Sm₃ReSeO₁₀ [P6₃] by ML-DFT (r2SCAN) -> ε∞ 4.34
amorphous Ge₃₇Sb₃₂S₃₁ by ML-r2SCAN+rVV10 (remark: a learned potential made the glass) -> elastic modulus 37.5 GPa